Neural-network predictions for real and hypothetical materials

a-Al61H39 (density 1.873 g/cm³) was studied in ML-DFT (r2SCAN) (remark: a learned potential made the glass), where its static relative permittivity ε_r equals 11.5.

Within ML-DFT (r2SCAN), the crystalline W3VC4/amorphous Al2O3 interface, interfacial oxygen 2 nm⁻² (remark: a learned potential made the glass) is found to have an unrelaxed work of separation of 1.95 J m⁻².

Within ML-DFT (r2SCAN), Ni8Mg (space group I4/mmm) is found to have a B_0 of 184 GPa.

cubic GaN (110) with a cubic ScNiBi (110) overlayer was studied in ML-r2SCAN+rVV10 with HSE06 band edges, where its band offset VBM(ScNiBi) − VBM(GaN) equals 2.36 eV.

RhY6Te5 (space group C2/m) was studied in ML-r2SCAN+rVV10, where its shear modulus μ equals 32.8 GPa.

Within ML-DFT (r2SCAN), ZrRh2S4 (space group C2/m) (remark: without LO-TO splitting) is found to have a highest-frequency Γ mode without LO–TO splitting of 377 cm⁻¹.

Within ML-r2SCAN+rVV10, a-Zr5Ge40Te21S34 (remark: a learned potential made the glass) is found to have a ρ of 4.31 g/cc.

The (115) face of CaSrNa4Sb4 (space group Amm2) was studied in ML-r2SCAN+rVV10, where its electron work function equals 3.52 eV.